Approximate values from a learned model for known or invented materials (not first-principles results):

[ML-r²SCANh] Ag1 O2 Sm1 (space group R3̄m): static dielectric constant ε_0 = 10.3
[ML-hybrid DFT (HSE06)] Bi6 Cs1 Hg2 Rb1 (space group Pm): predicted bandgap = 0.00 eV
[ML-r²SCAN+rVV10] Ge1 In2 S4(0001) (space group R3̄m), from the bulk band edges: ionization potential (IP) = 5.98 eV
[ML-DFT (r2SCAN)] As4 C3 (space group P4̄3m): average linear thermal expansion coefficient at 300 K = 6.3 ×10⁻⁶ K⁻¹
[ML-r²SCAN with HSE06 band edges] orthorhombic perovskite yttrium orthoscandate, Ti incorporated on the Y sublattice (Ti_Y) (remark: further charges may be stable): trap level E_t − E_v (0/−1) = 4.95 eV
[ML-r²SCAN+rVV10] amorphous Al47Si28Ba25 oxide (remark: a learned potential made the glass): Young modulus = 69 GPa
[ML-hybrid DFT (HSE06)] CsMnBr₃ (caesium manganese bromide) (space group P6₃/mmc), (112̄0) surface, from the bulk band edges: ionization potential (IP) = 6.89 eV
[ML-r²SCAN+rVV10 with HSE06 band edges] monolayer PtTe₂ supported on Ni(111) (remark: this method failed a lab check): barrier height Φ_Bn = 1.00 eV
[ML-r²SCAN with HSE06 band edges] TiFeRuSi (space group F-43m), P on Si's site, in the growth that favours it most (remark: further charges may be stable): formation energy for E_F in the middle of the band gap = 1.81 eV
[ML-r²SCAN+rVV10] bilayer Sb₂O₅ (remark: this method failed a lab check): ideal work of separation = 0.475 J/m^2
[ML-DFT (r2SCAN)] V2Mg (space group I4/mmm): room-temperature resistivity = 34.3 μΩ-cm
[ML-r²SCAN+rVV10] monolayer MoSe₂ supported on ZrSiS: unrelaxed W_sep = 0.30 J/m^2